Estimates for ideal, clean interfaces

Compound & Method & Work of separation [J/m²] \\
\hline
TaN(10$\bar{1}$1) (P$\bar{6}$2m)/tetragonal ZrH$_2$(101) stack & ML-r2SCAN+rVV10 & 2.89 \\